TaCr2Te2S4 (P3m1), (01-12) surface by ML-r²SCAN+rVV10 → work function 5.29 eV